Output of a DFT surrogate (not first-principles results)

V2Cd2B7Rh4 (space group R-3m, rhombohedral)
functional: ML-r²SCAN
interband ε2 (2 eV): 23.7

PbCH5SF3 (space group Pm, monoclinic)
functional: ML-r2SCAN + spin-orbit coupling
valence spin splitting coefficient α: 0.2921 eV Å

tetragonal FePt(001)/L10 NbIr(100)
functional: ML-r2SCAN+rVV10
contact potential: 0.28 eV

Lu2SrO4 (space group Pbam, orthorhombic)
functional: ML-r2SCAN+U
volume: 14.2 Å³ per atom

La4Mg3Ag10 (space group Cmce, orthorhombic)
functional: ML-r²SCAN
net moment: 0.001 μB per atom

V4Mn4Mo3 (space group C2/m, monoclinic)
functional: ML-r²SCAN
states at Fermi level with spin-orbit coupling: 0.69 per eV per atom

KGdBeF6 (space group P2_1/m, monoclinic)
functional: ML-r2SCAN shifted to the HSE06 gap
onset of direct absorption at 1 per μm: 9.43 eV

Y4MgZn5 (space group P4/mmm, tetragonal)
functional: ML-r²SCAN
interband ε2 (1 eV): 23.6

NaLiHgTe2 (space group I-4m2, tetragonal)
functional: ML-r2SCAN + spin-orbit coupling
conduction spin splitting: 1.1 meV

La3Fe2Ni2B4 (space group P-31m)
functional: ML-r²SCAN
bulk over shear modulus: 1.97

YMg3Nb2InGe2 (space group Pmm2, orthorhombic)
functional: ML-r²SCAN
daylight through a 10 nm film: 22.6 %

Al4Fe2Ir15W3 (space group P222_1, orthorhombic)
functional: ML-r²SCAN
elastic constant (C13): 198 GPa

Sr2Ca2ZnCuF12 (space group C2/c, monoclinic)
functional: ML-r2SCAN+U
Poisson ratio: 0.317

K4BaSrPu6O24 (space group P2_12_12_1, orthorhombic)
functional: ML-r2SCAN shifted to the HSE06 gap
refractive index at 589 nm: 2.38

Mn7Te28PdRh7 (space group P2/m, monoclinic)
functional: ML-r2SCAN+rVV10
longitudinal sound speed: 3.30 km/s

NH4AuMo2O8 (space group Pnma, orthorhombic)
functional: ML-r2SCAN+U shifted to the HSE06 gap
direct absorption at 589 nm: 0.0 per μm

La12Fe6Ga (space group Im-3, cubic)
functional: ML-r²SCAN
permittivity at 633 nm (ε1): -6.3

Ag6As5Au3Se15 (space group P-3c1)
functional: ML-r2SCAN shifted to the HSE06 gap
direct absorption at 589 nm: 21.6 per μm

AgLiAl2S4 (space group I-42m, tetragonal)
functional: ML-r²SCAN
size of hydrostatic d: 0.00 pC/N

Pd9Sn2Hf (space group P4/mmm, tetragonal)
functional: ML-r²SCAN
interband ε2 (0.75 eV): 31.1

P4Se10 (space group P6_3mc, hexagonal)
functional: ML-r2SCAN+rVV10
cohesive energy: 2.91 eV/atom

MgV3O(FeO4)3 (space group P2_1/m, monoclinic)
functional: ML-r2SCAN+U
distance to the next valence band of its spin: 0.011 eV

Ba4Sr6Ca4Zn8Au3 (space group C2/m, monoclinic)
functional: ML-r²SCAN
mean interband ε2 from 800 to 2500 nm: 36.2

La2TaNi2SnSe3 (space group Cm, monoclinic)
functional: ML-r²SCAN
Debye temperature: 266 K